Estimates for ideal, clean interfaces

I-4 Zr3Te(100) on Cmcm NiB(010) by estimated r2SCAN+rVV10 => work of separation 2.88 J/m^2
I-43m Pd16S7(110) on P4/mbm Nb3B2(110) by estimated r2SCAN+rVV10 => work of separation 4.25 J/m^2
In(110) on As2Te3(001) by estimated r2SCAN+rVV10 (remark: this method failed a lab check: work of separation) => work of separation 0.49 J/m^2
P42/nmc HfO2(001) on Cmcm CaSO4(010) by estimated r2SCAN+rVV10 => work of separation 0.63 J/m^2
cubic La(111) on Pt3Ge2(100) by estimated r2SCAN+rVV10 => work of separation 3.96 J/m^2
Ti3SiC2(10-12) on SrS(100) by estimated r2SCAN+rVV10 (remark: this method failed a lab check: work of separation) => work of separation 0.65 J/m^2
SnF3(111) on SiC(111)B [F-43m] by estimated r2SCAN+rVV10 => work of separation 1.84 J/m^2
Fe(110) on Pd2Si(0001) (Fe2P structure) by estimated r2SCAN+rVV10 (remark: this method has passed no lab check, and failed one on pairs that react) => work of separation 3.45 J/m^2
CsF(100) on MgRh2O4(100) by estimated r2SCAN+rVV10 => work of separation 1.13 J/m^2
TiH2(112) on W2C(010) by estimated r2SCAN+rVV10 => work of separation 3.43 J/m^2
TiSb2(110) on HfSiO4(110) by estimated r2SCAN+rVV10 (remark: this method failed a lab check: work of separation) => work of separation 1.44 J/m^2
NdPt2(100) on Zr3Te(100) by estimated r2SCAN+rVV10 => work of separation 3.48 J/m^2
NaNO3(11-20) on CaZn2P2(0001) by estimated r2SCAN+rVV10 => work of separation 0.44 J/m^2
ZnSnAs2(100) on MgAl2O4(100) by estimated r2SCAN+rVV10 => work of separation 1.48 J/m^2
Pm-3m LaZn(111) on P-31c Ti6O(10-10) by estimated r2SCAN+rVV10 => work of separation 3.1 J/m^2
Pm-3m HoTl(110) on I-4 Ti3Ge(110) by estimated r2SCAN+rVV10 => work of separation 2.42 J/m^2
Cu(110) on ZrB12(110) by estimated r2SCAN+rVV10 => work of separation 3.68 J/m^2
IrO2(101) on VRh3(111) by estimated r2SCAN+rVV10 => work of separation 3.86 J/m^2
FeSn(20-21) on LiBr(110) by estimated r2SCAN+rVV10 (remark: this method failed a lab check: work of separation) => work of separation 0.37 J/m^2
Pt(100) on NdZn(110) by estimated r2SCAN+rVV10 => work of separation 4.49 J/m^2
Fe(110) on a Sn-terminated orthorhombic perovskite-structured SrSnO3(010) substrate by estimated r2SCAN+rVV10 (remark: this method failed a lab check: a work of adhesion's change between two substrates) => work of separation 2.54 J/m^2
Ni(111) on Nb4AlC3(0001) by estimated r2SCAN+rVV10 => work of separation 5.09 J/m^2
ThRh3(110) on ilmenite-type CaSnO3(10-14) by estimated r2SCAN+rVV10 (remark: this method failed a lab check: work of separation) => work of separation 2.39 J/m^2
Be2C(111) on LiO(0001) by estimated r2SCAN+rVV10 => work of separation 3.05 J/m^2